Properties predicted by machine learning for possibly hypothetical materials.

zircon-type HfSiO4(100)/cubic BaSnO3(110) heterojunction, coincidence cell 2 by ML-r2SCAN+rVV10 with HSE06 band edges → valence-band offset (film minus the substrate) -0.5 eV
tetragonal CuGaS2(101)/rhombohedral InGaZnO4(11-20) heterojunction, coincidence cell 2 by ML-r2SCAN+rVV10 with HSE06 band edges → valence-band offset (film minus the substrate) 1.8 eV